K1 Pt2 Se3 (space group P3̄m1, no. 164), Pt and K on each other's sites, charge: 0
functional: ML-r2SCAN
close anti-site pair energy: 3.39 eV

As4 Ge1 Mg2 Si1 (space group I4̄, no. 82), Ge and Si on each other's sites, charge: 0
functional: ML-r2SCAN
close anti-site pair energy: 0.03 eV